{"formula": "amorphous As-Te-Sb-Ge (23 at.% Te, 16 at.% Sb and 8 at.% Ge, balance As)", "xc": "ML-r2SCAN+rVV10", "remark": "a learned potential made the glass", "dens. [g/cm³]": 5.38}
{"formula": "amorphous Ni86Na14 oxynitride with 57% N", "xc": "ML-r2SCAN+rVV10", "remark": "a learned potential made the glass", "dens. [g/cm³]": 5.42}